{"formula": "Ca3La3Ga4Bi3Rh5", "sg": "P-3m1, trigonal", "case": "neutral missing La atom (VLa), La-rich chemical potentials", "xc": "ML-r2SCAN", "defect formation enthalpy ΔH_f [eV]": 3.5}
{"formula": "HfYCN", "sg": "R3m, rhombohedral", "case": "neutral missing N atom (VN), N-rich chemical potentials", "xc": "ML-r2SCAN", "defect formation enthalpy ΔH_f [eV]": 3.4}
{"formula": "ZrF4", "sg": "I-43m", "case": "neutral F vacancy, F-rich", "xc": "ML-r2SCAN", "defect formation enthalpy ΔH_f [eV]": 5.9}
{"formula": "RbSnS3", "sg": "P-1", "case": "neutral Sn vacancy, Sn-rich", "xc": "ML-r2SCAN+rVV10", "defect formation enthalpy ΔH_f [eV]": 2.7}
{"formula": "Cu3Ag", "sg": "C2/m", "case": "neutral Cu vacancy, Cu-rich", "xc": "ML-r2SCAN", "defect formation enthalpy ΔH_f [eV]": 0.7}
{"formula": "Ba6Ag2Al", "sg": "Fmmm, orthorhombic", "case": "neutral missing Al atom (VAl), Al-rich chemical potentials", "xc": "ML-r2SCAN+rVV10", "defect formation enthalpy ΔH_f [eV]": 0.5}
{"formula": "BeIn2SiO6", "sg": "C2, monoclinic", "case": "neutral missing O atom (VO), O-rich chemical potentials", "xc": "ML-r2SCAN", "defect formation enthalpy ΔH_f [eV]": 4.6}
{"formula": "aluminum molybdate", "sg": "Cmcm, orthorhombic", "case": "neutral missing O atom (VO), O-rich chemical potentials", "xc": "ML-HSE06", "defect formation enthalpy ΔH_f [eV]": 4.8}